# Estimates from a network trained on simulations for real and hypothetical materials (not calculations)

* BaGeO3 [C2/c], Te on Ge's site: ML-hybrid DFT (HSE06) (remark: further charges may be stable) E(+/0) - E_VBM 2.45 eV
* CaGeS2 [R-3m]: ML-r2SCAN+rVV10, quasi-harmonic to first order αV/3 at 300 K (r2SCAN) 22.5 ppm/°C
* monolayer SnSe2 on Rh(100): ML-r2SCAN+rVV10 unrelaxed separation energy per unit area 5.18 J/m²
* film of a-Ge0.8Ba0.2O2.2 on 4H-SiC: ML-r2SCAN with hybrid band edges (remark: a learned potential made the glass; this method failed a lab check) conduction band offset (CBO, Ge0.8Ba0.2O2.2 relative to 4H-SiC) 0.32 eV
* amorphous Mg90Co10 oxide: ML-r2SCAN+rVV10 (remark: a learned potential made the glass) mass density ρm 3.17 g/cc
* Ti2VSc3 [P6_3/mmc]: ML-DFT (r2SCAN) rigidity modulus 40.2 GPa
* V3Pd on AlN(000-1): ML-r2SCAN with HSE06 band edges (remark: this method failed a lab check) electron barrier height 2.18 eV
* BaMg2ZnCd2S6 [I4cm]: ML-HSE06 with spin-orbit coupling where it matters, averaged at 300 K, over all directions direction-averaged hole mass from HSE06 1.29 m_e
* Pm-3m LaZn(100) on P63/mmc MoTe2(0001): ML-r2SCAN+rVV10 (remark: this method failed a lab check) W_sep 1.12 J/m²
* interface of LaScO3 with KNb0.5Sb0.5O3, strained to YScO3 (001): an ML model of a dielectric-dependent hybrid + SOC (remark: this method failed a lab check) conduction band offset of KNb0.5Sb0.5O3 with respect to LaScO3 -2.00 eV
* RbY2AgS4 [Cmcm]: ML-r2SCAN+rVV10 ΔEf -1.88 eV/atom
* Sr9Bi13Pt3Au2 [C2/m]: ML-DFT (r2SCAN) free-carrier plasma frequency 2.52 eV
* melt-quenched amorphous Si26.5Ta5.8O67.6: ML-DFT (r2SCAN) (remark: a learned potential made the glass) form. energy -2.92 eV/atom
* TaC(100)/single-layer SnS2 contact: ML-r2SCAN+rVV10 unrelaxed separation energy per unit area 1.32 J/m²
* Na2SrO2 [P63/mmc]: ML-DFT (r2SCAN) electronic contribution to the dielectric constant from r2SCAN 3.10
* Pd3Cu3Zn2 [Pmmm]: ML-DFT (r2SCAN) free-carrier plasma frequency 5.91 eV